ML estimates for known or invented materials (not calculations):

| crystal | symmetry | theory | shear modulus [GPa] |
|---|---|---|---|
| orthorhombic Sr₃Cu₄As₄ | #38 | ML-r²SCAN | 39 |
| Ba2AgGe6 | P-3m1 | ML-r²SCAN | 26 |